Surrogate-model predictions

estimated HSE06 predicts that an interstitial Cl atom adjacent to Ga substituting for P in zinc-blende GaP (F-43m) (remark: shallow levels aren't counted) has a transition level above valence band (0/-1) of 1.03 eV. ML-estimated HSE06 gives substitutional Ca on the Ge sublattice next to a Li_i interstitial in quartz-type GeO2 (remark: shallow levels aren't counted) a 0/-1 level relative to the VBM of 1.94 eV. ML-estimated HSE06 predicts that a vanadium interstitial complexed with Cu incorporated on the Hf sublattice in baddeleyite-type HfO2 (remark: shallow levels aren't counted) has a (3-/4-) level relative to the valence band maximum of 5.64 eV. ML-predicted HSE06 predicts that N on O's site next to Y on Al's site in θ-Al2O3 has a binding energy of the pair in charge state +4 of 0.2 eV. estimated HSE06 predicts that Na on Zr's site next to interstitial F in zircon, ZrSiO4 has a complex binding energy for total charge -4 of -0.76 eV. ML-estimated HSE06 predicts that a gallium atom occupying a silicon site paired with substitutional tin on the silicon sublattice in 4H-SiC has a binding energy of the complex formed via Ga_Si(-1) + Sn_Si(0) → Ga_Si–Sn_Si(-1) of -0.06 eV. ML-HSE06 gives substitutional Zr on the Ga site with interstitial Be as its nearest neighbour in wurtzite GaN (P63mc) a binding energy (positive if they attract) (Zr_Ga(+1) + Be_i(+2) → Zr_Ga–Be_i(+3)) of -0.85 eV. ML-estimated HSE06 gives the nearest-neighbour pair of a vacant Ga site and substitutional Nb on the Ga site in zinc-blende GaAs (remark: shallow levels aren't counted) a -1/-2 ionization level above the VBM of 1.04 eV. ML-r2SCAN gives the Be interstitial in the 0 charge state in InGaAs2 (P-4m2) (ordered zinc-blende) a kinetic barrier to long-range diffusion of 0.88 eV. ML-predicted r2SCAN predicts that the Ca interstitial in the +2 charge state in bulk 2H-WSe2 has a hopping barrier for long-range diffusion of 1.51 eV. ML-estimated r2SCAN gives I_int, q = -1 in SiGe (F-43m) (ordered zinc-blende) an activation energy for migration of 1.4 eV. surrogate HSE06 predicts that Hf at a site normally held by Mg and Nb substituting for Mg side by side in MgO (Fm-3m) (remark: shallow levels aren't counted) has a distance of the 0/-1 level below the conduction band of 0.16 eV. ML-estimated HSE06 predicts that the Mg_Sc-Sr_Sc pair in cubic Sc2O3 (remark: shallow levels aren't counted) has a -1/-2 level relative to the VBM of 1.3 eV. ML-predicted HSE06 predicts that a complex of Al replacing a Ge atom and a C atom at an interstitial site in diamond-cubic Ge (remark: shallow levels aren't counted) has a ε(0/-1) − E_V of 0.45 eV. ML-predicted HSE06 gives a complex of N occupying one O site and Na occupying one Si site at nearest-neighbour separation in hafnon (HfSiO4) (remark: shallow levels aren't counted) a ε(-1/-2) referenced to the valence band edge of 2.92 eV. ML-estimated r2SCAN gives Ga_i carrying total charge +1 in wurtzite BeO a migration barrier of 0.87 eV. ML-r2SCAN gives substitutional P on the O sublattice diffusing with a O vacancy in the +1 charge state in wurtzite ZnO a migration barrier of 1.73 eV. surrogate r2SCAN predicts that migration of interstitial As in CaF2 (Fm-3m) (fluorite-type, charge +5) has a migration barrier of 2.95 eV. ML-HSE06 predicts that substitutional Be on the Si sublattice paired with substitutional S on the O sublattice in α-quartz SiO2 (remark: shallow levels aren't counted) has a ε(+3/+2) above the valence band maximum of 0.65 eV. surrogate HSE06 predicts that Cu on the Zr sublattice immediately neighbouring the C_O substitutional defect in monoclinic ZrO2 (P21/c) has a reaction energy gain for C_O(+4) + Cu_Zr(-1) → C_O–Cu_Zr(+3) of 4.83 eV. surrogate HSE06 gives Sb on Ga's site next to Se on O's site in beta-Ga2O3 a reaction energy gain for Sb_Ga(0) + Se_O(0) → Sb_Ga–Se_O(0) of 0.22 eV. surrogate HSE06 gives an iron atom at an interstitial site beside a F_N substitution in h-BN (P63/mmc) a neutral complex dissociation energy of 2.57 eV. ML-HSE06 predicts that one C atom in place of a host Hf atom directly beside one P atom in place of a host Zr atom in Hf0.5Zr0.5O2 in hafnia's polar orthorhombic form, with Hf and Zr in alternate (001) planes has a binding energy of the pair in charge state -7 of -0.03 eV. ML-estimated HSE06 gives Ge on Al's site next to Mn on Al's site in wurtzite AlN (P63mc) a binding energy associated with Ge_Al(-1) + Mn_Al(-1) → Ge_Al–Mn_Al(-2) of -0.16 eV.